Output of a DFT surrogate for materials that may not exist (not first-principles results)

Calculations on BaMgAg2P2 (P-3m1) (at 300 K) with ML-r2SCAN+rVV10 yield an isotopically pure lattice thermal conductivity of 1.77 W/(m K).

With ML-r2SCAN+U, we obtain for Cs2RbWF6 (Fm-3m) (at 300 K) an isotopically pure lattice thermal conductivity of 0.79 W/(m K).

With ML-r²SCAN, we obtain for RbLaAlCO3 (Pbcm) (at 300 K) an isotopically pure lattice thermal conductivity of 2.34 W/(m K).

Calculations on LiGaGeO4 (C2) (temperature: 300) with ML-r²SCAN yield a κ_L (avg., isotopically pure, 300 K, r2SCAN-BTE) of 10.5 W/(m K).

With ML-r²SCAN, we obtain for LiSbTeO6 (P-31c) a κ_L (avg., isotopically pure, 300 K, r2SCAN-BTE) of 7.0 W/(m K).

Calculations on Be2SnSiAs4 (I-4) with ML-r²SCAN yield a κ_L (avg., isotopically pure, 300 K, r2SCAN-BTE) of 38 W/(m K).

Calculations on Ba6MgSn(LaO3)6 (Cm) with ML-r²SCAN yield a κ_L (avg., isotopically pure, 300 K, r2SCAN-BTE) of 1.34 W/(m K).

Calculations on ZnMn4O5 (P6_3mc) (temperature: 300) with ML-r²SCAN yield a κ_L (avg., isotopically pure, 300 K, r2SCAN-BTE) of 14.8 W/(m K).

Calculations on CaIn2TiO6 (R3) (at 300 K) with ML-r²SCAN yield an isotopically pure lattice thermal conductivity of 6.9 W/(m K).

Calculations on As6H17C6O7 (P21) (at 300 K) with ML-r²SCAN yield an isotopically pure lattice thermal conductivity of 0.87 W/(m K).

With ML-r²SCAN, we obtain for Ba2Cd3Ag4Ge3Se12 (I-4) a κ_L (avg., isotopically pure, 300 K, r2SCAN-BTE) of 0.34 W/(m K).

Calculations on Ba4LaTaInRuO12 (P-1) (at 300 K) with ML-r²SCAN yield an isotopically pure lattice thermal conductivity of 1.87 W/(m K).

Calculations on NaBaScF6 (P-31c) (at 300 K) with ML-r²SCAN yield an isotopically pure lattice thermal conductivity of 1.28 W/(m K).

Calculations on Rb8Pd9Pt3Se16 (Fmmm) (at 300 K) with ML-r2SCAN+rVV10 yield an isotopically pure lattice thermal conductivity of 0.86 W/(m K).

Calculations on BaInBTe4 (P4/nbm) with ML-r²SCAN yield a κ_L (avg., isotopically pure, 300 K, r2SCAN-BTE) of 1.39 W/(m K).

With ML-r²SCAN, we obtain for LiBa3TaS6 (R-3c) (at 300 K) an isotopically pure lattice thermal conductivity of 1.08 W/(m K).